At the ML-r²SCAN+U level, SrB4O7 (P3m1) shows a highest zone-centre LO frequency of 1371 cm^-1. At the ML-r²SCAN shifted to the HSE06 gap level, AuAsP2O8 (I-4m2) shows a real part of the refractive index for E ∥ c at 589 nm of 1.88. At the ML-r2SCAN level, Sc2SiO (Cmcm) shows an interband contribution to ε_2 at 2 eV of 13.0. According to ML-r²SCAN+rVV10, Os(0001)/Sn-terminated Zr2SnC(0001) (remark: this method failed a lab check) has a W_adh (upper limit 2 × metal surface energy) of 3.41 J m-2. At the ML-r²SCAN+rVV10 level, Ho4GeSb2Te (P2/m) shows a reflectivity for light of wavelength 450 nm of 36.6 %. At the ML-r2SCAN level, NiYZrS3 (P-1) shows an electronic DOS g(E_F) of 0.252 per eV per atom. According to ML-r2SCAN, BaPtAg2 (R3m) has a reflectivity for light of wavelength 633 nm of 44.8 %. At the ML-r2SCAN level, Ni4Zr3Ga (R3) shows a stiffness matrix element C11 of 214 GPa.